Estimated by a model fitted to DFT

At the ML-predicted r2SCAN+rVV10 level, I4₁/amd Sn(110) on P3̄m1 Ho₂O₂Se(0001) (remark: this method failed a lab check: work of separation) shows a work per unit area to separate the interface into two free surfaces of 0.61 J m-2.
According to ML-predicted r2SCAN+rVV10, P63/mmc Ti2AlN(0001) on I41/a CaZnF4(001) (remark: this method failed a lab check: work of separation) has a work per unit area to separate the interface into two free surfaces of 2.37 J m-2.
At the ML-predicted r2SCAN+rVV10 level, Fm3̄m Au(100) on P4/nmm AgLaOS(102) (remark: this method failed a lab check: work of separation) shows a work per unit area to separate the interface into two free surfaces of 1.25 J m-2.
At the ML-predicted r2SCAN+rVV10 level, P6₃/mmc AlTi₄N₃(0001) on Fm3̄m Li₃Sb(111) (remark: this method failed a lab check: work of separation) shows a work per unit area to separate the interface into two free surfaces of 1.56 J m-2.
According to ML-predicted r2SCAN+rVV10, I-42m V3S(110) on I41/amd Zr9S2(001) has a work per unit area to separate the interface into two free surfaces of 3.08 J m-2.
According to ML-predicted r2SCAN+rVV10, Pnma Pt2Ge3(100) on Fm-3m Cu(110) has a work per unit area to separate the interface into two free surfaces of 2.86 J m-2.
At the ML-predicted r2SCAN+rVV10 level, P4/mmm MnPt(001) on Fm3̄m CaS(100) (remark: this method failed a lab check: work of separation) shows a work per unit area to separate the interface into two free surfaces of 1.21 J m-2.
According to ML-predicted r2SCAN+rVV10, Fm-3m LaP(100) on P43212 Y2Ge2O7(001) has a work per unit area to separate the interface into two free surfaces of 1.05 J m-2.
According to ML-predicted r2SCAN+rVV10, P6₃/mmc Lu(101̄1) on Pm3̄n V₃Ge(100) has a work per unit area to separate the interface into two free surfaces of 3.39 J m-2.
According to ML-predicted r2SCAN+rVV10, Im3̄m W(100) on P4/mbm Nb₃Si₂(110) has a work per unit area to separate the interface into two free surfaces of 5.61 J m-2.
According to ML-predicted r2SCAN+rVV10, P6₃/mmc BN(0001) on I4₁/amd ThCl₄(100) has a work per unit area to separate the interface into two free surfaces of 0.16 J m-2.
At the ML-predicted r2SCAN+rVV10 level, Fd-3m NdMg2(111) on P6/mmm YGa2(10-11) shows a work per unit area to separate the interface into two free surfaces of 2.04 J m-2.
At the ML-predicted r2SCAN+rVV10 level, Pm-3m AuZn(100) on F-43m BP(100) (remark: this method failed a lab check: work of separation) shows a work per unit area to separate the interface into two free surfaces of 2.2 J m-2.
According to ML-predicted r2SCAN+rVV10, P4/mmm CoPt(001) on F-43m GaP(110) (remark: this method failed a lab check: work of separation) has a work per unit area to separate the interface into two free surfaces of 3.28 J m-2.
At the ML-predicted r2SCAN+rVV10 level, W(110) on SrO(110) (rock salt structure) (remark: this method failed a lab check: a work of adhesion's change between two substrates) shows a reversible work per unit area to separate the interface into two free surfaces of 1.89 J m-2.
At the ML-predicted r2SCAN+rVV10 level, P4/mmm MnGa(001) on Fm3̄m Ag(110) shows a work per unit area to separate the interface into two free surfaces of 2.63 J m-2.